{"formula": "YPt3(111) [Pm-3m]/ZnAl2O4(110) [Fd-3m], coincidence cell 2", "xc": "ML-r2SCAN+rVV10", "closest atomic contact across the interface [Å]": 2.1}
{"formula": "Mo11Ta5", "sg": "Pm", "xc": "ML-DFT (r2SCAN)", "cohesive energy E_c including the spin-orbit interaction [eV per atom]": 6.4}
{"formula": "MnAg3(PO4)6", "sg": "P1", "xc": "ML-r2SCAN+U shifted to the HSE06 gap", "589 nm birefringence": 0.7}
{"formula": "AlPu2Si2", "sg": "P4/mbm", "xc": "ML-DFT (r2SCAN)", "ħω_p,min [eV]": 1.3}
{"formula": "BO4S4W3", "sg": "P1", "xc": "ML-r2SCAN+rVV10", "m_e* along c [m₀]": 2.4}
{"formula": "Ca6N3H2Cl", "sg": "P-3m1", "xc": "ML-r2SCAN shifted to the HSE06 gap", "ideal solar cell efficiency for a 0.5 μm thick absorber with direct absorption only [%]": 2}
{"formula": "scheelite-type GeO4U", "xc": "ML-r2SCAN+U and HSE06", "highest polar LO phonon frequency [cm^-1]": 789}
{"formula": "GeO", "sg": "Cmce", "xc": "ML-r2SCAN+rVV10", "estimated minimum direct band gap with spin-orbit coupling [eV]": 2.2}
{"formula": "S3SbScSr", "sg": "Cmcm", "case": "at T = 300 K", "xc": "ML-DFT (r2SCAN)", "median v_g of heat-carrying phonons [km/s]": 2.2}
{"formula": "AgBiC2Cs2Se6", "sg": "P-1", "xc": "ML-r2SCAN+rVV10", "shear wave velocity [km/s]": 1.3}
{"formula": "Cu3Ni4O48P16Zn", "sg": "C2", "xc": "ML-hybrid DFT (HSE06)", "magnetic energy difference ΔE = E_other − E_FM (lowest-energy other order) [meV per magnetic atom]": -2}
{"formula": "S3SiY", "sg": "P2_1/c", "xc": "ML-DFT (r2SCAN)", "E_ZPE [meV per atom]": 47}